Surrogate-model predictions

N migration by the interstitial mechanism in HfO2 (space group Pca21) (polar orthorhombic, charge -3) was studied in ML-estimated r2SCAN, where its activation energy for migration equals 1.29 eV.
The F_i defect and an interstitial Cr atom on neighbouring sites in zinc-blende ZnS was studied in ML-estimated HSE06 (remark: shallow levels aren't counted), where its location of ε(0/-1) above the valence band edge equals 2.71 eV.